Surrogate-model predictions (not calculations)

[ML-r2SCAN] (211)-oriented Ca7 N6 Si1 surface (Pbcn, no. 60): γ_surf = 1.2 J/m^2
[ML-r2SCAN+rVV10] amorphous Al77Te13Ti10 oxide (remark: a learned potential made the glass): Young's modulus = 134 GPa
[ML-r2SCAN+rVV10] CaSnF6(01-12) on a CuInSe2(101) substrate (remark: this method failed a lab check): interfacial work of separation = 0.4 J/m^2
[ML-r2SCAN] GaAlSb2 (gallium aluminum antimonide) (Pc, no. 7), Al–Ga antisite pair, charge: 0: ΔE for site exchange of a nearby atom pair = 0.0 eV
[ML-r2SCAN+U] magnesium germanium nitride (I-42d, no. 122): shear elastic modulus = 90 GPa
[ML-r2SCAN+rVV10] glassy Ta–As–Se (18 at.% Ta, 35 at.% As and 47 at.% Se) (remark: a learned potential made the glass): mass density = 5.8 g/cm3
[ML-r2SCANh] Ac2SeO6 (Fm-3m): low-frequency dielectric constant = 16
[ML-r2SCAN] SrRh5P2 (strontium rhodium phosphide) (Immm, no. 71): shear elastic modulus = 71 GPa